compound & symmetry & method & K0 [GPa] \\
\hline
ScRu2Ga & Fm-3m & ML-DFT-r2SCAN & 184 \\
ordered LiHg0.5Cd0.5P & P-4m2 & ML-r²SCAN+rVV10 & 61 \\
Ca20Ag33 & Cm & ML-r²SCAN+rVV10 & 49 \\
CrAsS4 & C2/m & ML-r²SCAN+rVV10 & 43 \\
AgHg2BS4 & I-42m & ML-DFT-r2SCAN & 71 \\
CaCu2CdTe3S & Cm & ML-r²SCAN+rVV10 & 45 \\
Sr5Ni2O9 & P321 & ML-r²SCAN+U+rVV10 & 112 \\
NaMgGe3N5 & P21 & ML-DFT-r2SCAN & 143 \\